{"compound": "silicon aluminum zirconium boron oxynitride glass (Al/(Si+Al+Zr+B) = 0.14, Zr/(Si+Al+Zr+B) = 0.1, B/(Si+Al+Zr+B) = 0.06, N/(N+O) = 0.38)", "method": "ML-r²SCAN with HSE06's shift", "remark": "a learned potential made the glass; this method failed a lab check", "estimated optical band gap (Tauc) [eV]": 4.1}
{"compound": "Si2Se3", "space_group": "P2_1/c", "method": "ML-r²SCAN+rVV10", "modulus of elasticity in shear [GPa]": 11}
{"compound": "Cu", "system": "isolated Pd solute atom", "method": "ML-r2SCAN", "solution enthalpy referenced to the pure solute element [eV]": -0.3}
{"compound": "V2Ca2O7", "space_group": "P-1", "system": "neutral vanadium monovacancy (v_{V}), V-rich", "method": "ML-r2SCAN", "E_f [eV]": 11.6}
{"compound": "amorphous Ga58Cr28In14 oxide", "method": "ML-r²SCAN+rVV10", "remark": "a learned potential made the glass", "energy of formation from the elements [eV atom⁻¹]": -2.1}
{"compound": "Sc12Ge5W4Au9", "space_group": "P3m1", "method": "ML-r2SCAN", "bulk modulus [GPa]": 124}
{"compound": "SrPt6Sb", "space_group": "I4mm", "method": "ML-r2SCAN", "plasma energy ħω_p [eV]": 3.3}
{"compound": "V5Ge3", "space_group": "P6_3/mcm", "method": "ML-r2SCAN", "remark": "without LO-TO splitting", "ω_max(Γ) [1/cm]": 353}
{"compound": "Bi2SnInAu4", "space_group": "P4/mmm", "method": "ML-r2SCAN", "E_form [eV atom⁻¹]": 0.0}
{"compound": "Cd3MgTe4", "space_group": "I-42m", "system": "Er substituting for Cd (Er_{Cd})", "method": "ML-HSE06", "remark": "further charges may be stable; 4f levels left out", "charge-state transition level (+/0) referenced to the VBM [eV]": 2.0}
{"compound": "Au", "space_group": "Fm-3m", "system": "dilute Sn solute", "method": "ML-r2SCAN", "solution enthalpy referenced to the pure solute element [eV]": 0.1}
{"compound": "cubic HfO2(110) with a hexagonal AlN(11-20) overlayer", "method": "ML-r²SCAN+rVV10", "remark": "this method failed a lab check", "interfacial work of separation [J/m²]": 2.1}
{"compound": "(01-12) BaLiB9O15 surface", "space_group": "R3c", "method": "ML-r2SCAN", "ionization energy [eV]": 6.7}
{"compound": "Ti5Ge3/β-Ga2O3(010) interface", "method": "ML-r²SCAN with HSE06 band edges", "remark": "this method failed a lab check", "electron barrier height [eV]": 0.2}
{"compound": "Ba2GeZr3O10", "space_group": "P2_1", "system": "at 300 K", "method": "ML-r2SCAN", "isotopically pure κ_ph [W/(m K)]": 1.6}
{"compound": "SnBeCu2Se4", "space_group": "I-4", "system": "Al substituting for Be (Al_{Be})", "method": "ML-HSE06", "remark": "further charges may be stable", "charge-state transition level (+/0) referenced to the VBM [eV]": 1.2}
{"compound": "Nb3Ir3C2N4", "space_group": "P4/mmm", "method": "ML-r2SCAN", "bulk modulus [GPa]": 339}
{"compound": "Ca2ZnF6", "space_group": "P-31m", "method": "ML-r2SCAN", "bulk modulus [GPa]": 84}
{"compound": "Bi3In3Sc10O24", "space_group": "Ia-3d", "method": "ML-r2SCAN", "remark": "without LO-TO splitting", "ω_max(Γ) [1/cm]": 696}
{"compound": "Mg(0001)–BiOCl monolayer interface", "method": "ML-r²SCAN+rVV10 with HSE06 band edges", "remark": "this method failed a lab check", "electron barrier height [eV]": -0.5}
{"compound": "SmTa2SbMo4O20", "space_group": "C2/c", "method": "ML-HSE06+D3", "remark": "4f levels left out", "estimated band gap [eV]": 3.9}
{"compound": "Al0.3125Ga0.6875As0.5P0.5/In0.125Al0.875P on Ge(110)", "method": "ML-HSE06 with spin–orbit coupling", "remark": "this method failed a lab check", "electron barrier from Al0.3125Ga0.6875As0.5P0.5 into In0.125Al0.875P [eV]": -0.3}
{"compound": "TiO2(100) [P4_2/mnm] with a tetragonal NaMgAs(101) overlayer", "method": "ML-r²SCAN+rVV10 with HSE06 band edges", "hole barrier from NaMgAs into TiO2 [eV]": 2.8}
{"compound": "TiLaSbS6", "space_group": "P2_1/c", "method": "ML-r²SCAN+rVV10", "estimated band gap [eV]": 0.9}